formula, space group, case, functional, remark, result
Pd (111)/KCl (110), -, -, ML-r2SCAN+rVV10, this method failed a lab check, work of interfacial separation per unit area 0.61 J/m²
amorphous Dy0.9Zr0.1O1.55 on Si, -, -, ML-r2SCAN with hybrid band edges, a learned potential made the glass; this method failed a lab check; 4f levels left out, conduction-band offset ΔE_c (Dy₀.₉Zr₀.₁O₁.₅₅ minus Si) 1.55 eV
rhombohedral Y₂Cd₂Si₂S, "R3̄m, No. 166", -, ML-r2SCAN+rVV10, -, bulk modulus K 76 GPa
trigonal YMnTeS₆, "P3̄1c, No. 163", -, ML-r2SCAN+U, -, bulk modulus K 45.2 GPa
PtZn on AlN (0001̄), -, -, ML-r2SCAN with HSE06 band edges, this method failed a lab check, φ_Bn 3.38 eV
K6NiSe4, P63mc, -, ML-r2SCAN+rVV10, -, modulus of elasticity in shear 10.9 GPa
monoclinic Mg₂TlIn₉Te₂P₁₀, "P2, No. 3", -, ML-r2SCAN+rVV10, -, hole effective mass m_h* 0.59 m_0
N-doped hcp-Co at 600 K, -, -, ML-r2SCAN meta-GGA, -, grain boundary segregation free energy -0.52 eV
BiPtO4, C2/c, -, ML-r2SCAN+rVV10, -, ħω_p 1.55 eV
trigonal Nd₂Cd₆O₉, "P3̄1m, No. 162", -, ML-HSE06 hybrid DFT, 4f levels left out, estimated E_gap 2.08 eV
triclinic Ge₃MoN₄, "P1̄, No. 2", "nitrogen–germanium anti-site defect pair, charge: 0", ML-r2SCAN meta-GGA, -, energy required to interchange two atoms on nearby lattice sites 4.59 eV
tetragonal CaNiSn, "P4/nmm, No. 129", -, ML-r2SCAN meta-GGA, without LO-TO splitting, highest-frequency Γ mode without LO–TO splitting 206 cm-1
triclinic RbRaZn₂AgRhF₁₁, "P1̄, No. 2", -, ML-HSE06 hybrid DFT, -, estimated E_gap 4.02 eV
tetragonal Sc₃Ca₂Cu₃, "I4̄m2, No. 119", -, ML-r2SCAN meta-GGA, -, ħω_p 2.39 eV
"Nb₂O₅–BaO–Al₂O₃–SiO₂ glass (27 mol% Nb₂O₅, 40.9 mol% BaO, 19 mol% Al₂O₃, 13.1 mol% SiO₂)", -, -, ML-r2SCAN+rVV10, a learned potential made the glass, energy of formation from the elements -3.14 eV/atom
Bi₂Te₂Se (0001) [R3̄m]/Ni₃P (110) [I4̄], -, -, ML-r2SCAN+rVV10, this method failed a lab check, interface separation energy 0.86 J/m²
tetragonal Li₂Ni₃Se₅O₃N₅F₂, "P4/mmm, No. 123", -, ML-r2SCAN meta-GGA, -, estimated E_gap 0.00 eV
WRu2Al, Fm-3m, (111) surface, ML-r2SCAN meta-GGA, -, γ_surf 2.57 J/m²
1L-WSi₂N₄ on a WSi₂ (110) electrode, -, -, ML-r2SCAN+rVV10 with HSE06 band edges, this method failed a lab check, φ_Bn 0.98 eV
monoclinic Ba₅Sr₂Ta₃O₁₅, "Pm, No. 6", -, ML-r2SCAN meta-GGA, -, estimated E_gap 0.05 eV
orthorhombic Ba₂ScInAg₂S₆, "Fmmm, No. 69", "Ba hopping between interstitial positions, ion charge: 1, path: the easiest", ML-HSE06 on a learned potential's paths, -, diffusion barrier 0.74 eV
Ca3Fe2Ge4, C2/m, "Fe and Ge on each other's sites, charge: 0", ML-r2SCAN meta-GGA, -, energy required to interchange two atoms on nearby lattice sites 1.57 eV
tetragonal La₁₀In₃Fe₄Ni₆Ge₂, "P4/mbm, No. 127", -, ML-r2SCAN meta-GGA, without LO-TO splitting, highest-frequency Γ mode without LO–TO splitting 231 cm-1
CuTe₂Br homobilayer, -, -, ML-r2SCAN+rVV10, this method failed a lab check, separation work 0.314 J/m²
Ti₅Sn₃ on β-Ga₂O₃ (001), -, -, ML-r2SCAN with HSE06 band edges, this method failed a lab check, φ_Bn -0.04 eV
Na2Mg15Ca2, R-3m, -, ML-GGA-PBEsol, -, bulk modulus K 29.9 GPa
monoclinic Ge₉H₁₆CuBr₂O₇, "Cm, No. 8", -, ML-HSE06 hybrid DFT, -, estimated E_gap 2.64 eV
B₀.₆₃Ca₀.₂₅Si₀.₁₂O₀.₈₄N₀.₄ glass, -, -, ML-r2SCAN with HSE06's shift, a learned potential made the glass; this method failed a lab check, estimated band gap energy by the Tauc method 5.21 eV
"β-Ga₂O₃–β-Al₁.₂₅In₀.₅Ga₀.₂₅O₃ heterointerface, coherently strained to (2̄01)-oriented β-Al₁.₅Ga₀.₅O₃", -, -, an ML model of a dielectric-dependent hybrid + SOC, this method failed a lab check, valence band offset ΔE_v (positive if lower in β-Al₁.₂₅In₀.₅Ga₀.₂₅O₃) -0.18 eV
Ni(111) on ZnGa2O4(001) (spinel structure), -, -, ML-r2SCAN+rVV10, this method failed a lab check, work of interfacial separation per unit area 1.46 J/m²
CrNb2Lu, Amm2, -, ML-r2SCAN meta-GGA, -, E_form 0.12 eV/atom
Li(110) on BeO(11−20) (wurtzite structure), -, -, ML-r2SCAN+rVV10 with HSE06 band edges, -, φ_Bn 3.63 eV